Learned estimates of DFT results for possibly hypothetical materials (not simulated directly)

an ML model of a dielectric-dependent hybrid + SOC predicts that β-Al0.75In0.25GaO3/β-Al0.5Ga1.5O3 on β-Al1.5In0.5O3(−201) (remark: this method failed a lab check) has a hole barrier from the first layer into the second of 0.06 eV. an ML model of a dielectric-dependent hybrid + SOC gives the β-(AlxIn1−x)2O3 (x = 0.75)/β-(AlxGa1−x)2O3 (x = 0.75) heterojunction, (−201) orientation, at the in-plane lattice constant of β-Al1.25Ga0.75O3 (remark: this method failed a lab check) a hole barrier from the first layer into the second of 0.45 eV. an ML model of a dielectric-dependent hybrid + SOC gives the β-Al0.5In0.25Ga1.25O3/β-AlInxGa1−xO3 (x = 0.5) heterojunction, (010) orientation, at the in-plane lattice constant of β-Ga2O3 (remark: this method failed a lab check) a hole barrier from the first layer into the second of 0.14 eV. an ML model of a dielectric-dependent hybrid + SOC predicts that the CaxPb1−xHfO3 (x = 0.5)/Ba0.5Sr0.5Hf0.25Sn0.75O3 heterojunction, (001) orientation, at the in-plane lattice constant of PrScO3 (remark: this method failed a lab check) has a hole barrier from the first layer into the second of 1.68 eV. an ML model of a dielectric-dependent hybrid + SOC predicts that the β-(AlxIn1−x)2O3 (x = 0.75)/β-AlGaO3 heterojunction, (−201) orientation, at the in-plane lattice constant of β-Al0.5Ga1.5O3 (remark: this method failed a lab check) has a hole barrier from the first layer into the second of 0.20 eV. an ML model of a dielectric-dependent hybrid + SOC predicts that the β-(AlxGa1−x)2O3 (x = 0.25)/β-Al0.75In0.5Ga0.75O3 heterojunction, (010) orientation, at the in-plane lattice constant of β-Al0.5In0.5GaO3 (remark: this method failed a lab check) has a hole barrier from the first layer into the second of 0.09 eV. an ML model of a dielectric-dependent hybrid + SOC predicts that the β-AlGaO3/β-(AlxGa1−x)2O3 (x = 0.75) heterojunction, (−201) orientation, at the in-plane lattice constant of β-Ga2O3 (remark: this method failed a lab check) has a hole barrier from the first layer into the second of 0.18 eV. an ML model of a dielectric-dependent hybrid + SOC predicts that the β-(AlxGa1−x)2O3 (x = 0.75)/β-AlInxGa1−xO3 (x = 0.25) heterojunction, (010) orientation, at the in-plane lattice constant of β-Ga2O3 (remark: this method failed a lab check) has a hole barrier from the first layer into the second of -0.04 eV. an ML model of a dielectric-dependent hybrid + SOC predicts that the Sr0.5Pb0.5Hf0.25Sn0.75O3/LaScO3 heterojunction, (001) orientation, at the in-plane lattice constant of SrHf0.75Sn0.25O3 (remark: this method failed a lab check) has a hole barrier from the first layer into the second of 0.51 eV. an ML model of a dielectric-dependent hybrid + SOC gives the β-(AlxGa1−x)2O3 (x = 0.75)/β-Al0.5In0.25Ga1.25O3 heterojunction, (010) orientation, at the in-plane lattice constant of β-Ga2O3 (remark: this method failed a lab check) a hole barrier from the first layer into the second of -0.22 eV. an ML model of a dielectric-dependent hybrid + SOC predicts that the β-Al1.25In0.25Ga0.5O3/β-(AlxGa1−x)2O3 (x = 0.125) heterojunction, (001) orientation, at the in-plane lattice constant of β-Al0.25Ga1.75O3 (remark: this method failed a lab check) has a hole barrier from the first layer into the second of -0.20 eV. an ML model of a dielectric-dependent hybrid + SOC gives the La0.5Bi0.5Al0.75In0.25O3/PbZrxGe1−xO3 (x = 0.25) heterojunction, (001) orientation, at the in-plane lattice constant of KNbO3 (remark: this method failed a lab check) a hole barrier from the first layer into the second of -0.49 eV. an ML model of a dielectric-dependent hybrid + SOC gives the β-Al0.25In0.25Ga1.5O3/β-(AlxIn1−x)2O3 (x = 0.75) heterojunction, (001) orientation, at the in-plane lattice constant of β-Ga2O3 (remark: this method failed a lab check) a hole barrier from the first layer into the second of 0.29 eV. an ML model of a dielectric-dependent hybrid + SOC predicts that the NaTaxSb1−xO3 (x = 0.5)/LixAg1−xTaO3 (x = 0.5) heterojunction, (001) orientation, at the in-plane lattice constant of CaTiO3 (remark: this method failed a lab check) has a hole barrier from the first layer into the second of -1.55 eV. an ML model of a dielectric-dependent hybrid + SOC gives β-Al1.5In0.25Ga0.25O3/β-Al0.5In0.25Ga1.25O3 on β-Ga2O3(001) (remark: this method failed a lab check) a hole barrier from the first layer into the second of -0.35 eV. an ML model of a dielectric-dependent hybrid + SOC gives the β-Al1.25In0.25Ga0.5O3/β-(AlxGa1−x)2O3 (x = 0.25) heterojunction, (010) orientation, at the in-plane lattice constant of β-Al0.5Ga1.5O3 (remark: this method failed a lab check) a hole barrier from the first layer into the second of -0.21 eV. an ML model of a dielectric-dependent hybrid + SOC gives the LaInO3/BiScxIn1−xO3 (x = 0.25) heterojunction, (001) orientation, at the in-plane lattice constant of PrScO3 (remark: this method failed a lab check) a hole barrier from the first layer into the second of -0.65 eV. an ML model of a dielectric-dependent hybrid + SOC predicts that the β-Ga2O3/β-(AlxGa1−x)2O3 (x = 0.625) heterojunction, (−201) orientation, at the in-plane lattice constant of β-Al0.5Ga1.5O3 (remark: this method failed a lab check) has a hole barrier from the first layer into the second of 0.30 eV. an ML model of a dielectric-dependent hybrid + SOC predicts that the NaSbO3/LaxY1−xScO3 (x = 0.5) heterojunction, (001) orientation, at the in-plane lattice constant of KTaO3 (remark: this method failed a lab check) has a hole barrier from the first layer into the second of -0.64 eV. an ML model of a dielectric-dependent hybrid + SOC gives the CaTiO3/LaGaxSc1−xO3 (x = 0.25) heterojunction, (001) orientation, at the in-plane lattice constant of CaZr0.75Hf0.25O3 (remark: this method failed a lab check) a hole barrier from the first layer into the second of 0.20 eV. an ML model of a dielectric-dependent hybrid + SOC gives Na0.5Ag0.5NbO3/CaHfO3 on LSAT(001) (remark: this method failed a lab check) a hole barrier from the first layer into the second of 1.19 eV. an ML model of a dielectric-dependent hybrid + SOC predicts that PbZr0.5Hf0.5O3/CaZrO3 on SrHfO3(001) (remark: this method failed a lab check) has a hole barrier from the first layer into the second of 1.17 eV. an ML model of a dielectric-dependent hybrid + SOC gives the β-AlxIn1−xGaO3 (x = 0.5)/β-Al1.25In0.5Ga0.25O3 heterojunction, (001) orientation, at the in-plane lattice constant of β-Al0.25Ga1.75O3 (remark: this method failed a lab check) a hole barrier from the first layer into the second of 0.34 eV. an ML model of a dielectric-dependent hybrid + SOC predicts that Sr0.5Pb0.5SnO3/BaZr0.75Hf0.25O3 on KNbO3(001) (remark: this method failed a lab check) has a hole barrier from the first layer into the second of 0.87 eV. an ML model of a dielectric-dependent hybrid + SOC predicts that the PbZrO3/LaxY1−xLuO3 (x = 0.5) heterojunction, (001) orientation, at the in-plane lattice constant of LaInO3 (remark: this method failed a lab check) has a hole barrier from the first layer into the second of 0.28 eV. an ML model of a dielectric-dependent hybrid + SOC predicts that the LaInO3/SrZrO3 heterojunction, (001) orientation, at the in-plane lattice constant of SrTiO3 (remark: this method failed a lab check) has a hole barrier from the first layer into the second of 0.76 eV. an ML model of a dielectric-dependent hybrid + SOC predicts that SrSn0.5Ti0.5O3/SrZrO3 on SrSnO3(001) (remark: this method failed a lab check) has a hole barrier from the first layer into the second of 0.26 eV. an ML model of a dielectric-dependent hybrid + SOC gives CaHfO3/SrZrO3 on SrTiO3(001) (remark: this method failed a lab check) a hole barrier from the first layer into the second of 0.10 eV. an ML model of a dielectric-dependent hybrid + SOC gives the Ba0.5Sr0.5Zr0.25Ti0.75O3/SrxPb1−xTiO3 (x = 0.5) heterojunction, (001) orientation, at the in-plane lattice constant of La0.5Bi0.5InO3 (remark: this method failed a lab check) a hole barrier from the first layer into the second of -0.65 eV. an ML model of a dielectric-dependent hybrid + SOC predicts that β-Al1.25Ga0.75O3/β-Al1.25In0.25Ga0.5O3 on β-Al1.25Ga0.75O3(010) (remark: this method failed a lab check) has a hole barrier from the first layer into the second of 0.06 eV. an ML model of a dielectric-dependent hybrid + SOC predicts that NaTaO3/BiYO3 on PbHfO3(001) (remark: this method failed a lab check) has a hole barrier from the first layer into the second of -0.83 eV. an ML model of a dielectric-dependent hybrid + SOC gives Sr0.5Ca0.5ZrO3/LaInO3 on La0.5Y0.5ScO3(001) (remark: this method failed a lab check) a hole barrier from the first layer into the second of -0.73 eV.